# Output of a DFT surrogate

When the MgCo$_5$MnO$_{12}$ ($\bar{1}$11) surface [P1, no. 1] is calculated with ML-r2SCAN+U, the surface energy is 1.15 J/m2.
When the Sm$_9$AgPb$_2$Se$_6$ (111) surface [Cmcm, no. 63] is calculated with ML-r2SCAN+rVV10, the surface energy is 0.90 J/m2.
When the Cu$_2$ZnGeSe$_2$S$_2$ (210) surface [Pmn2$_1$, no. 31] is calculated with ML-DFT (r2SCAN), the surface energy is 0.41 J/m2.
When the Rb$_3$AsTe$_3$ (001) surface [P2$_1$/c, no. 14] is calculated with ML-r2SCAN+rVV10, the surface energy is 0.25 J/m2.